Task: estimate the ML-r2SCAN result for a NiFe₃ gate electrode on a-Al₂O₃ (remark: a learned potential made the glass).
Answer: unrelaxed work of separation 1.81 J/m2

Task: estimate the ML-r2SCAN result for a crystalline zirconium gate electrode on a-Al₂O₃, interfacial oxygen 7 nm⁻² (remark: a learned potential made the glass).
Answer: unrelaxed work of separation 2.43 J/m2

Task: estimate the ML-r2SCAN result for a manganese antimonide gate electrode on a-Al₂O₃ (remark: a learned potential made the glass).
Answer: unrelaxed work of separation 0.16 J/m2

Q: What does ML-r2SCAN give for a trinickel silicide gate electrode on a-HfO₂, interfacial oxygen 2 nm⁻² (remark: a learned potential made the glass)?
A: The unrelaxed work of separation is 2.42 J/m2.

Task: estimate the ML-r2SCAN result for a crystalline AgCu gate electrode on a-ZrO₂ (remark: a learned potential made the glass).
Answer: unrelaxed work of separation 0.59 J/m2

Q: What does ML-r2SCAN give for a Hf₃Ba gate electrode on a-Al₂O₃ (remark: a learned potential made the glass)?
A: The unrelaxed work of separation is 2.21 J/m2.

Q: What does ML-r2SCAN give for crystalline CuIr on amorphous ZrO2 with 4.5 O/nm² between them (remark: a learned potential made the glass)?
A: The unrelaxed work of separation is 2.07 J/m2.

Q: What does ML-r2SCAN give for crystalline RuAlN2 on amorphous Al2O3 (remark: a learned potential made the glass)?
A: The unrelaxed work of separation is 2.02 J/m2.

Q: What does ML-r2SCAN give for a largely disordered Ru₃Al gate electrode on a-HfO₂, interfacial oxygen 2 nm⁻² (remark: a learned potential made the glass)?
A: The unrelaxed work of separation is 2.38 J/m2.

Task: estimate the ML-r2SCAN result for In3Mn on amorphous ZrO2 (remark: a learned potential made the glass).
Answer: unrelaxed work of separation 0.50 J/m2

Task: estimate the ML-r2SCAN result for a BaSi₃ gate electrode on a-HfO₂, interfacial oxygen 7 nm⁻² (remark: a learned potential made the glass).
Answer: unrelaxed work of separation 2.78 J/m2

Q: What does ML-r2SCAN give for a Ti₃Ca gate electrode on a-HfO₂ (remark: a learned potential made the glass)?
A: The unrelaxed work of separation is 3.22 J/m2.

Task: estimate the ML-r2SCAN result for a W₃Ni gate electrode on a-HfSiO₄, interfacial oxygen 7 nm⁻² (remark: a learned potential made the glass).
Answer: unrelaxed work of separation 1.21 J/m2

Task: estimate the ML-r2SCAN result for HfY on amorphous SiO2 (remark: a learned potential made the glass).
Answer: unrelaxed work of separation 3.14 J/m2

Q: What does ML-r2SCAN give for a Pd₃In gate electrode on a-ZrO₂ (remark: a learned potential made the glass)?
A: The unrelaxed work of separation is 0.90 J/m2.

Q: What does ML-r2SCAN give for a crystalline MoTiC₂ gate electrode on a-Al₂O₃ (remark: a learned potential made the glass)?
A: The unrelaxed work of separation is 0.94 J/m2.

Q: What does ML-r2SCAN give for largely disordered HfIr on amorphous Al2O3 with 7 O/nm² between them (remark: a learned potential made the glass)?
A: The unrelaxed work of separation is 3.39 J/m2.

Q: What does ML-r2SCAN give for a Zr₃Ru gate electrode on a-SiO₂ (remark: a learned potential made the glass)?
A: The unrelaxed work of separation is 2.78 J/m2.

Q: What does ML-r2SCAN give for a crystalline Ta₃RuN₄ gate electrode on a-ZrO₂, interfacial oxygen 4.5 nm⁻² (remark: a learned potential made the glass)?
A: The unrelaxed work of separation is 4.58 J/m2.

Task: estimate the ML-r2SCAN result for a Sb₃In gate electrode on a-SiO₂ (remark: a learned potential made the glass).
Answer: unrelaxed work of separation 0.12 J/m2

Task: estimate the ML-r2SCAN result for Nb3Cd on amorphous Al2O3 (remark: a learned potential made the glass).
Answer: unrelaxed work of separation 1.24 J/m2

Task: estimate the ML-r2SCAN result for a crystalline Hf₃MoPd₄ gate electrode on a-HfSiO₄, interfacial oxygen 2 nm⁻² (remark: a learned potential made the glass).
Answer: unrelaxed work of separation 2.40 J/m2

Q: What does ML-r2SCAN give for a crystalline HfIrN₂ gate electrode on a-HfO₂ (remark: a learned potential made the glass)?
A: The unrelaxed work of separation is 1.88 J/m2.

Q: What does ML-r2SCAN give for a crystalline NiOs gate electrode on a-Al₂O₃ (remark: a learned potential made the glass)?
A: The unrelaxed work of separation is 1.49 J/m2.